Calculated results with some random noise added

[approximate HSE06] HfO2 (Pca21), nearest-neighbour pair of Sc substituting for Hf and the F_O substitutional defect: stabilization energy of the pair in F_O(-1) + Sc_Hf(-1) → F_O–Sc_Hf(-2) = -0.05 eV
[approximate HSE06] c-In2O3, F_O-Sn_In pair: binding energy (positive if they attract) (between neutral defects) = -0.29 eV
[approximate HSE06] monoclinic Ga2O3, complex of the Zn_Ga substitutional defect and N substituting for O at nearest-neighbour separation (remark: the host may rearrange around N_O–Zn_Ga(+4)): defect-pair binding energy for N_O(+4) + Zn_Ga(0) → N_O–Zn_Ga(+4) = 1.5 eV
[approximate HSE06] 4H-SiC (P63mc), N on C's site next to interstitial H: binding energy (positive if they attract) (N_C(+1) + H_i(+1) → N_C–H_i(+2)) = -0.55 eV
[approximate HSE06] wurtzite GaN (P63mc), complex of substitutional C on the N sublattice and In at a Ga site (remark: C_N–In_Ga(+5) may not be converged; the host may rearrange around C_N(+3)): binding energy for E_F pinned at the valence band's top = 1.53 eV
[approximate HSE06] InGaZnO4 (P2/m), Al_Ga-H_i pair, an ordered alloy: energy lowering upon pairing, Al_Ga(0) + H_i(+1) → Al_Ga–H_i(+1) = 0.26 eV
[approximate HSE06] HfZrO4 (Pc), 1NN complex of a vacancy on the Zr sublattice with W occupying one Hf site, an ordered alloy (remark: v_Zr can rearrange into a lower defect; a level of W_Hf–v_Zr may be missing): complex binding energy, W_Hf(+1) + v_Zr(-4) → W_Hf–v_Zr(-3) = 2.04 eV
[approximate HSE06] silicon, 1NN complex of N substituting for Si with a single Ni interstitial (remark: the host may rearrange around N_Si–Ni_i(0)): binding energy of the pair in charge state 0 = 0.14 eV
[approximate HSE06] alpha-quartz SiO2 (P3221), nearest-neighbour pair of Cu at an interstitial site and C occupying one Si site (remark: C_Si–Cu_i can rearrange into a lower defect): charge-neutral pair binding energy = 2.03 eV
[approximate HSE06] monoclinic ZrO2 (P21/c), Mg_Zr-Sc_Zr complex (remark: the host may rearrange around Mg_Zr–Sc_Zr(0)): charge-neutral pair binding energy = 0.77 eV
[approximate HSE06] SiGe, ordered as zinc blende (the real alloy is random), single C atom replacing Si as a nearest neighbour of an empty Si lattice site (remark: C_Si–v_Si(-2) can rearrange into a lower defect; C_Si–v_Si can rearrange into a lower defect; C_Si(0) can rearrange into a lower defect): pair binding energy for a Fermi level at the conduction band's bottom = 0.02 eV
[approximate HSE06] β-Si3N4, O substituting for N paired with O at a N site: binding energy when E_F lies at the valence band's top = -0.47 eV
[approximate HSE06] molybdenite (MoS2) (P63/mmc), substitutional O on the S site and the S monovacancy on neighbouring sites: binding energy (positive if they attract) (Fermi level at the valence band's top) = 0.04 eV
[approximate HSE06] cubic Y2O3 (Ia-3), nearest-neighbor pair of interstitial O and a Zr_Y substitution: binding energy (positive if they attract) (Zr_Y(0) + O_i(-2) → Zr_Y–O_i(-2)) = -0.2 eV
[approximate HSE06] bulk hexagonal BN, oxygen at a nitrogen site next to an extra, interstitial hydrogen atom (remark: O_N–H_i(+2) is lower with its parts further apart): binding energy (positive if they attract) (O_N(+1) + H_i(+1) → O_N–H_i(+2)) = -3.5 eV
[approximate HSE06] diamond (C), O on C's site next to S on C's site (remark: O_C–S_C(0) has rearranged away from the named sites): charge-neutral pair binding energy = 5.58 eV